Machine-learning estimates, not calculations

Compound  Theory  Remark  Interfacial work of separation [J m⁻²]
Fm-3m DyH2(111) on Pm-3m VTc(111)  ML-r2SCAN+rVV10  -  2.7
tetragonal YSi2(103) with an orthorhombic Ti9Se2(010) overlayer  ML-r2SCAN+rVV10  -  1.9
rhombohedral CuRhO2(11-20) with a tetragonal AgGaS2(103) overlayer  ML-r2SCAN+rVV10  -  1.5
bcc K(111) with a hexagonal LaCu2(10-10) overlayer  ML-r2SCAN+rVV10  -  1
bcc Cs(110) with a trigonal SiTe2(0001) overlayer  ML-r2SCAN+rVV10  -  0.9
hexagonal YCu5(10-10) with a cubic RuAl(100) overlayer  ML-r2SCAN+rVV10  -  4.1
I-42d ZnSnAs2(110) on Fm-3m GeTe(110)  ML-r2SCAN+rVV10  -  0.8
P42/mnm SnO2(110) on P42/mnm MnO2(100)  ML-r2SCAN+rVV10  -  1.5
cubic AcH2(111) with a cubic ScS(100) overlayer  ML-r2SCAN+rVV10  -  1
pyrite-type PdAs2(111) with a hexagonal Hf3Al3C5(0001) overlayer  ML-r2SCAN+rVV10  -  2.8
R-3m Ca2PI(10-14) on Fm-3m Mg2Si(110)  ML-r2SCAN+rVV10  -  0.9
rhombohedral Pt3Te4(0001) with a tetragonal TiAlN2(110) [rock salt (100)] overlayer  ML-r2SCAN+rVV10  -  0.9
C15 NdMg2(100) with a monoclinic Co2Al9(001) overlayer  ML-r2SCAN+rVV10  -  2.7
4H SiC(10-10) with a tetragonal Y2Ge2O7(001) overlayer  ML-r2SCAN+rVV10  -  2.3
tetragonal Sr2TiO4(110) with a cubic Ar(111) overlayer  ML-r2SCAN+rVV10  -  0.1
P63/mmc Hf(0001) on Fm-3m NaCl(110)  ML-r2SCAN+rVV10  this method failed a lab check: work of separation  0.8
bcc W(100) with an α-V3S(100) overlayer  ML-r2SCAN+rVV10  -  5.6
Pm-3m Ba3SnO(110) on P6/mmm TaB2(10-11)  ML-r2SCAN+rVV10  -  1.1
Fm-3m Au(111) on Fm-3m KI(100)  ML-r2SCAN+rVV10  this method failed a lab check: work of separation  0.5
cubic PbS(100) with a tetragonal Cu2CdSiTe4(001) overlayer  ML-r2SCAN+rVV10  -  0.5
CoAl(110)/lithium niobate-type LiTaO3(11−20)  ML-r2SCAN+rVV10  this method failed a lab check: a work of adhesion's change between two substrates  1.4
Sr(001)/scheelite-type CaMoO4(112)  ML-r2SCAN+rVV10  this method failed a lab check: a work of adhesion's change between two substrates  1
monoclinic MoO2(010) with a L12 CuAu3(111) overlayer  ML-r2SCAN+rVV10  -  1
stannite Ag2ZnSnS4(001) with a cubic PtSn2(111) overlayer  ML-r2SCAN+rVV10  this method failed a lab check: work of separation  0.9
cubic CuBr(110) with a B27-TiB(001) overlayer  ML-r2SCAN+rVV10  this method failed a lab check: work of separation  2.1
tetragonal InBi(102) with a hexagonal La10Si8O3(10-10) overlayer  ML-r2SCAN+rVV10  -  1.7
rhombohedral Ti5Al2C3(0001) with an AlB2-type YSi2(11-20) overlayer  ML-r2SCAN+rVV10  -  3.1
cubic RuGe(100) with a tetragonal Zr9S2(001) overlayer  ML-r2SCAN+rVV10  this method failed a lab check: work of separation  4.3
rhombohedral RbTmO2(0001) with an orthorhombic LaYO3(110) overlayer  ML-r2SCAN+rVV10  -  0.6
tetragonal LaOF(101) with a hexagonal WB2(0001) overlayer  ML-r2SCAN+rVV10  this method failed a lab check: work of separation  1.5
tetragonal V3B2(110) with a cubic Ti2C(111) overlayer  ML-r2SCAN+rVV10  -  5.7
Pm-3n V3Sb(110) on P-6m2 WC(11-20)  ML-r2SCAN+rVV10  -  6.1